| compound | symmetry | method | shear modulus [GPa] |
|---|---|---|---|
| Ca3Y3Zn8FeRu | P3m1, no. 156 | ML-DFT (r2SCAN) | 27.1 |
| Zn3Al14O24 | Cm | ML-r²SCAN+rVV10 | 108 |
| BiYSb2O8 | R3 | ML-DFT (r2SCAN) | 65 |
| Ta2VSe4S2F3 | R32, no. 155 | ML-DFT (r2SCAN) | 12.8 |
| Li5AlTe4 | Pmmn, no. 59 | ML-DFT (r2SCAN) | 10.7 |
| TiIn7CoBiSb | Pmmm, no. 47 | ML-DFT (r2SCAN) | 26.3 |
| K6TaVPo3Se2S3 | P42nm, no. 102 | ML-r²SCAN+rVV10 | 8.6 |
| TiSe11O48 | Cm, no. 8 | ML-r²SCAN+rVV10 | 8.5 |
| CuAl3PN5 | P-421m, no. 113 | ML-DFT (r2SCAN) | 123 |
| Rb4Sn2Te7 | P321 | ML-r²SCAN+rVV10 | 6.7 |
| Pb3Mn2Si4O14 | C2/c, no. 15 | ML-r²SCAN+U | 40.8 |
| Na3Ag3P2 | R-3m, no. 166 | ML-DFT (r2SCAN) | 19.7 |
| Pt7MnAl24 | Pm, no. 6 | ML-DFT (r2SCAN) | 70 |
| Ba3SnTe | Pnma, no. 62 | ML-DFT (r2SCAN) | 11.9 |
| BaMn3S4 | Cmc21, no. 36 | ML-DFT (r2SCAN) | 20.0 |
| Ga2Al2SnAs2Se | Fmm2 | ML-r²SCAN+rVV10 | 36.2 |